## Rb₃Sr₂PaSe₆ (rubidium strontium protactinium selenide) (C2/m, No. 12)
ML-r²SCAN+rVV10 results
formation energy per atom: -1.88 eV per atom